| formula | space group | method | tensile modulus [GPa] |
|---|---|---|---|
| Ni4Ge8Si | I4/m | ML-r2SCAN | 115 |
| triclinic C$_{3}$H$_{3}$Bi$_{7}$O$_{3}$ | P$\bar{1}$ | ML-r²SCAN+rVV10 | 32.2 |
| rhombohedral W$_{8}$Sb | R$\bar{3}$ | ML-r2SCAN | 302 |
| La2MgPtO6 | P21/c | ML-r2SCAN | 187 |